Calculated results with some random noise added

According to approximate HSE06, the Ga_Al-N_O complex in alpha-Al2O3 (R-3c) (remark: Ga_Al–N_O(+4) may not be converged) has a depth of the +4/+3 level below the CBM of 8.3 eV.
At the approximate HSE06 level, Al replacing a Si atom paired with an extra, interstitial K atom in quartz (SiO2) (P3221) (remark: the host may rearrange around Al_Si–K_i(-2); some electrons of Al_Si–K_i(-2) may be the host's own; the host may rearrange around K_i(-1)) shows a binding energy (positive if they attract) (Al_Si(-1) + K_i(-1) → Al_Si–K_i(-2)) of 0.08 eV.
At the approximate HSE06 level, N on the O site paired with Y replacing a Hf atom in monoclinic HfO2 (remark: N_O(+5) may not be converged) shows a binding energy (positive if they attract) (N_O(+5) + Y_Hf(-1) → N_O–Y_Hf(+4)) of 1.4 eV.
At the approximate HSE06 level, B in place of one Ga atom next to an O_As substitution in zinc-blende GaAs shows a binding energy when E_F lies at the valence band's top of -0.01 eV.
According to approximate HSE06, Mg occupying one Al site in the first coordination shell of substitutional Ge on the Al site in 2H-AlN has an energy lowering upon pairing, Ge_Al(+1) + Mg_Al(0) → Ge_Al–Mg_Al(+1) of 0.21 eV.
At the approximate HSE06 level, the 1NN complex of substitutional La on the Sr site with substitutional Na on the Sr site in tetragonal SrTiO3 (remark: sensitive to the host's soft mode; the perfect host can distort, which the reference lacks) shows an energy lowering upon pairing, La_Sr(+1) + Na_Sr(-1) → La_Sr–Na_Sr(0) of -0.26 eV.
According to approximate HSE06, the C_i defect in the first coordination shell of B occupying one Si site in diamond cubic Si has a binding energy (positive if they attract) (between neutral defects) of 2.55 eV.
At the approximate HSE06 level, a nearest-neighbor pair of substitutional N on the O sublattice and a N_O substitution in rutile SnO2 (P42/mnm) shows a defect-pair binding energy for N_O(0) + N_O(+3) → N_O–N_O(+3) of 3.59 eV.
According to approximate HSE06, a nearest-neighbor pair of a vacant oxygen site and fluorine at an oxygen site in HfZrO4 (Pc) (an ordered alloy) has a transition level above valence band (+3/+2) of 3.68 eV.
According to approximate HSE06, the V_O defect as a nearest neighbour of a single O vacancy in cubic Y2O3 (Ia-3) has a stabilization energy of the pair in v_O(+1) + v_O(+2) → v_O–v_O(+3) of -0.41 eV.
At the approximate HSE06 level, a Be atom occupying a Si site paired with a F interstitial in 4H-SiC (remark: Be_Si–F_i can rearrange into a lower defect) shows a pair binding energy (Be_Si(-2) + F_i(+1) → Be_Si–F_i(-1)) of 2.75 eV.
According to approximate HSE06, interstitially diffusing B with charge +3 in Ga2O3 (β-phase) has a diffusion barrier (along [0 1 0]) of 1.57 eV.
According to approximate HSE06, F occupying one O site adjacent to an interstitial O atom in hexagonal La2O3 (remark: the host may rearrange around F_O–O_i(+2)) has a pair binding energy at total charge +2 of -0.31 eV.
At the approximate HSE06 level, Mn substituting for Ga immediately neighbouring the N_i defect in wurtzite GaN (P63mc) shows a +1/0 ionization level above the VBM of 0.76 eV.